A fitted model's guesses for materials that may not exist

[ML-HSE06 + spin-orbit coupling] interface of ZnMgS (Zn content 43.75%) with InP (substrate: AlP0.375Sb0.625(110)) (remark: this method failed a lab check): electron barrier from the first layer into the second = -0.44 eV
[ML-r2SCAN+rVV10] a-Ag21Se57Te22 (remark: a learned potential made the glass): Young's modulus = 25.7 GPa
[ML-r2SCAN+rVV10] tetragonal AlNiPt2 [#123], (112) slab: work function = 4.96 eV
[ML-r2SCAN+rVV10] monoclinic H10HgIr2N2S2 [#15]: hole mass = 1.57 m_e
[an ML model of a dielectric-dependent hybrid + spin-orbit coupling] interface of β-Al1.25In0.25Ga0.5O3 with β-(Al0.25Ga0.75)2O3 (substrate: β-Al0.25Ga1.75O3(−201)) (remark: this method failed a lab check): electron barrier from the first layer into the second = -0.43 eV
[ML-r2SCAN+rVV10] LiAgTeI6 [P-31c]: hole mass = 1.40 m_e
[ML-DFT-r2SCAN] Sr4Al4SbAs3O4 [P2/m], at 300 K: isotopically pure lattice thermal conductivity = 4.8 W/(m K)
[ML-r2SCAN+rVV10] a-Sr0.55Y0.45OxNy (N/(N+O) = 0.08) (remark: a learned potential made the glass): density = 4.69 g/cm³
[ML-r2SCAN+rVV10] trigonal SSeSn [#156]: mean lattice thermal conductivity with one isotope of each element at 300 K by the Boltzmann equation in r2SCAN = 8.6 W/(m K)
[ML-DFT-HSE06] tetragonal O6Pt2W [#136]: predicted band gap = 0.32 eV
[ML-DFT-r2SCAN] tetragonal aluminum [#141], Zn at infinite dilution: heat of solution from its element = 0.19 eV
[ML-r2SCAN with HSE06 band edges] monoclinic Ca2MgN2 [#14], Mg_Ca center (remark: further charges may be stable): transition level above valence band (0/-1) = 2.71 eV
[ML-DFT-r2SCAN] orthorhombic Dy2Rh3Si5 [#72], (010) slab: work function = 4.11 eV
[ML-DFT-r2SCAN] Ca2PrYSi2Ag5 [Cmmm]: plasma frequency = 3.48 eV
[ML-r2SCAN+rVV10] 2L-SnCPH3O3 (remark: this method failed a lab check): work of separation = 0.205 J/m²
[ML-DFT-r2SCAN] monoclinic FMoNaO3 [#11] (remark: without LO-TO splitting): highest zone-center phonon = 995 cm-1
[ML-r2SCAN+rVV10] a-Sn0.81Ga0.13In0.06O1.905 (remark: a learned potential made the glass): formation energy = -1.76 eV/atom
[ML-DFT-HSE06] orthorhombic RhSbSe [#29]: formation energy = -0.71 eV/atom
[ML-DFT-r2SCAN] Gd2HfMg6Zn3 [P4/m], (130) surface: work function = 3.56 eV
[ML-r2SCAN with HSE06's shift] a-Si0.5K0.5OxNy (N/(N+O) = 0.47) (remark: a learned potential made the glass; this method failed a lab check): predicted Tauc gap = 3.99 eV
[ML-DFT-r2SCAN] ZrVSi/diamond (111): interface energy = 2.94 J/m²
[ML-DFT-r2SCAN] tetragonal Co2GdGe2 [#139], neutral V_Co center, Co-rich: formation energy = 0.86 eV
[ML-HSE06 + spin-orbit coupling] interface of InGaAs (In content 37.5%) with GaAs (substrate: GaAs0.4375Sb0.5625(110)) (remark: this method failed a lab check): electron barrier from the first layer into the second = 0.05 eV
[ML-r2SCAN+rVV10] Fr6Cs6Mg4IBr4Cl [C2/m]: formation energy = -1.04 eV/atom
[ML-HSE06 + spin-orbit coupling] interface of Hg0.625Cd0.375S0.3125Se0.6875 with ZnTe (substrate: In0.875Ga0.125As(001)) (remark: this method failed a lab check): electron barrier from the first layer into the second = 1.72 eV
[ML-r2SCAN+U+rVV10] monoclinic Br2F10MoO4Pd3 [#7]: bulk modulus = 34.2 GPa
[an ML model of a learned potential] amorphous Si96Al4 oxynitride with 31% N: density = 2.55 g/cm³
[ML-DFT-r2SCAN] PbBi3O6 [R-3]: mean lattice thermal conductivity with one isotope of each element at 300 K by the Boltzmann equation in r2SCAN = 1.33 W/(m K)
[ML-r2SCAN+rVV10 with HSE06 band edges] Fm-3m CaTe(100) on Pa-3 MgTe2(100): valence offset (film less substrate) = 0.26 eV
[ML-r2SCAN+rVV10] TiN (110)/ML α-In2Se3 (octahedral In down): unrelaxed work of separation = 3.06 J/m²
[ML-DFT-r2SCAN] rhombohedral F42Mg7PoSi6 [#148], (01-12) slab: surface energy = 0.59 J/m2
[ML-r2SCAN with HSE06 band edges] triclinic C18H20N4O6 [#2], C_H center, Δμ at the growth limit of lowest defect ΔH_f (remark: further charges may be stable): formation energy with Fermi level in mid gap = 1.49 eV